# ML estimates

ML-r2SCAN run on ZnRuTaO6 (space group P42nm) finished: mh* = 3.4 m0
ML-r2SCAN run on TaNbMoCr (space group F-43m) finished: predicted bandgap energy = 0.00 eV
ML-r²SCAN+rVV10 run on 1L-h-BN on an Ir(100) electrode finished: work per unit area to rigidly separate the interface = 0.50 J/m2
ML-r²SCAN+rVV10 with HSE06 band edges run on cubic AcH2(110)/high-temperature BaSiO3(001) interface (remark: this method failed a lab check) finished: n-type SBH = 0.93 eV
ML-r2SCAN run on Li2ZrN2 (space group P63mc) finished: mh* = 0.79 m0
ML-HSE06 run on K2BaPu2O7 (space group I4/mmm) finished: predicted bandgap energy = 2.71 eV
ML-r2SCAN run on AcFe2F9(0 0 1) surface (space group I4/mmm) finished: surface energy = 0.48 J/m2
ML-r2SCAN run on KNbS2 (space group P63/mmc) finished: ε_elec from r2SCAN = 10.6
ML-r2SCAN run on Rb9Co3Bi4O15 (space group P-1) finished: mh* = 28.5 m0
ML-r2SCAN run on TiCrNiBS5 (space group Cm) finished: conduction-band effective mass = 2.09 m0
ML-r2SCAN run on Ni3LiO4(0 0 1) surface (space group Pmm2) finished: WF = 4.55 eV
ML-r²SCAN+rVV10 with HSE06 band edges run on HfW2O8 (space group C2/m), Y on Hf's site, in the growth that favours it most (remark: further charges may be stable) finished: defect formation enthalpy with the Fermi energy at midgap = 1.16 eV
ML-r2SCAN run on C24H24N2O8(1 -1 0) surface (space group P1), from the bulk band edges finished: E_vac − E_VBM = 5.59 eV
ML-HSE06 + spin-orbit coupling run on In0.6875Al0.3125As/Hg0.25Zn0.25Mg0.5Se interface, strained to InAs0.875P0.125 (001) (remark: this method failed a lab check) finished: ΔEv (In0.6875Al0.3125As relative to Hg0.25Zn0.25Mg0.5Se) = 0.79 eV
ML-r²SCAN with HSE06's shift run on amorphous (HfO2)0.773(Y2O3)0.227 (remark: a learned potential made the glass; this method failed a lab check) finished: predicted Tauc optical gap = 5.49 eV
ML-r2SCAN run on Cd2BiNbO6 (space group P4mm) finished: conduction-band effective mass = 0.52 m0